Properties predicted by machine learning for known or invented materials.

Formula	Symmetry	Theory	Elastic constant (C12) [GPa]
PuV2Cr2Co2Si4	P1, triclinic	ML-r2SCAN	74